Within ML-r2SCAN, Ge$_{0.56}$Al$_{0.26}$Ta$_{0.18}$O$_{1.789}$N$_{0.114}$ glass (remark: a learned potential made the glass) is found to have an energy of formation of -2.40 eV atom⁻¹. Within ML-r2SCAN, PdSn$_5$ (space group P4/mmm) is found to have an estimated E$_g$ of 0.00 eV. Within ML-HSE06, MgCu2F6 (space group P42/mnm) is found to have an ion-clamped dielectric constant of 2.30. Within ML-HSE06, the (112) facet of ScLaSrO$_4$ (space group I4mm) (from the bulk band edges) is found to have an ionisation energy of 5.51 eV. Ge$_4$Sb$_{56}$Se$_{35}$S$_5$ glass was studied in ML-r2SCAN+rVV10 (remark: a learned potential made the glass), where its Young's modulus of elasticity equals 24.6 GPa. Within ML-r2SCAN+rVV10, (BaO)$_{0.759}$(GeO$_2$)$_{0.215}$(Al$_2$O$_3$)$_{0.026}$ glass (remark: a learned potential made the glass) is found to have a Young's modulus of elasticity of 43.6 GPa. Ti$_3$FeRbO$_8$ (space group Cm) (300 K) was studied in ML-r2SCAN+U, where its isotope-pure lattice thermal conductivity (LTC) equals 4.0 W/(m K). Within ML-HSE06, on the structure from r2SCAN, LaGd$_3$SiSn$_3$O$_{11}$ (space group R$\bar{3}$) is found to have an electronic contribution to the relative permittivity at the HSE06 level of 4.51.